Rough figures, taken from calculations and perturbed at random

Q: What does approximate HSE06 hybrid DFT give for Lu on Hf's site next to Sn on Hf's site in monoclinic HfO2 (P21/c)?
A: The binding energy (positive means attraction) for Lu_Hf (q = -1) + Sn_Hf (q = 0) -> (Lu_Hf–Sn_Hf) (q = -1) is 0.29 eV.